Calculated results with some random noise added

{"formula": "BAs", "sg": "F-43m", "case": "Co migration by the interstitial mechanism, zinc-blende, charge +1, unpaired electrons: 2", "xc": "approximate HSE06", "migration barrier (in all three dimensions) [eV]": 2.02}
{"formula": "SnO2", "sg": "P42/mnm", "case": "K migration by the interstitial mechanism, rutile, charge +1", "xc": "approximate r2SCAN", "migration barrier (along [0 0 1]) [eV]": 0.01}
{"formula": "Y3Al5O12", "sg": "Ia-3d", "case": "Ta migration by the interstitial mechanism, garnet, charge +2, unpaired electrons: 1", "xc": "approximate r2SCAN", "remark": "By the program's test, r2SCAN's top is a crossing of two electronic states, and not a smooth saddle", "migration barrier (in all three dimensions) [eV]": 1.25}
{"formula": "bixbyite Y2O3", "case": "interstitial Na (Na_i) diffusion, charge state +1", "xc": "approximate r2SCAN", "migration barrier (in all three dimensions) [eV]": 1.15}
{"formula": "zinc blende ZnTe", "case": "interstitial Mn (Mn_i) diffusion, charge state +1, unpaired electrons: 4", "xc": "approximate r2SCAN", "migration barrier (in all three dimensions) [eV]": 0.08}
{"formula": "C", "sg": "Fd-3m", "case": "Fe migration by the interstitial mechanism, diamond-cubic, charge 0, unpaired electrons: 2", "xc": "approximate HSE06", "migration barrier (in all three dimensions) [eV]": 0.01}